Machine-learning estimates, not calculations

Q: What does surrogate HSE06 give for a nearest-neighbor pair of a Li atom at an interstitial site and Ta at an Y site in bixbyite Y2O3 (remark: shallow levels aren't counted)?
A: The +3/+2 level below the conduction band minimum is 1.49 eV.

Task: estimate the ML-predicted HSE06 result for Fe on Be's site next to interstitial Li in wurtzite BeO (remark: shallow levels aren't counted).
Answer: E_C − ε(+1/0) 3.1 eV

Q: What does estimated HSE06 give for a nearest-neighbor pair of an O interstitial and Pd at a Si site in silicon (remark: shallow levels aren't counted)?
A: The transition level below conduction band (0/-1) is 0.2 eV.

Q: What does ML-estimated HSE06 give for a B_Zr substitution paired with substitutional Ta on the Hf sublattice in HfZrO4 (Pc) (an ordered alloy) (remark: shallow levels aren't counted)?
A: The ε(-4/-5) measured down from the conduction band edge is 0.06 eV.